According to ML-r²SCAN, monoclinic ZnScON (space group P2₁/c) (remark: without LO-TO splitting) has a top zone-centre optical mode of 684 cm^-1.

According to ML-r²SCAN, hexagonal Rb₂Mo₃O₉(SeO₃) (space group P6₃) (remark: without LO-TO splitting) has a top zone-centre optical mode of 978 cm^-1.

According to ML-r²SCAN, trigonal La₃Sc₂AlO₉ (space group P3̄c1) (remark: without LO-TO splitting) has a top zone-centre optical mode of 745 cm^-1.

At the ML-r²SCAN level, Ba2ClF3 (space group C2221) (remark: without LO-TO splitting) shows a top zone-centre optical mode of 320 cm^-1.

According to ML-r²SCAN, scheelite YPO₄ (remark: without LO-TO splitting) has a top zone-centre optical mode of 1028 cm^-1.

At the ML-r²SCAN level, Li3Be2ZnAs3 (space group P3m1) (remark: without LO-TO splitting) shows a top zone-centre optical mode of 525 cm^-1.

At the ML-r2SCAN+rVV10 level, monoclinic La₃SiTe₂ (space group P2/m) (remark: without LO-TO splitting) shows a top zone-centre optical mode of 237 cm^-1.

According to ML-r²SCAN, orthorhombic CdMnScAg₄ (space group Imma) (remark: without LO-TO splitting) has a top zone-centre optical mode of 210 cm^-1.

According to ML-r²SCAN, monoclinic Ca₂Bi₆SbAu₁₅ (space group C2) (remark: without LO-TO splitting) has a top zone-centre optical mode of 174 cm^-1.

At the ML-r²SCAN level, orthorhombic Mg₂AlO₂(BO₃) (space group Pbam) (remark: without LO-TO splitting) shows a top zone-centre optical mode of 1364 cm^-1.

At the ML-r²SCAN level, monoclinic NiCr₂O₇ (space group P2₁) (remark: without LO-TO splitting) shows a top zone-centre optical mode of 1047 cm^-1.

According to ML-r²SCAN, Zn3Al2SeO5 (space group R3) (remark: without LO-TO splitting) has a top zone-centre optical mode of 783 cm^-1.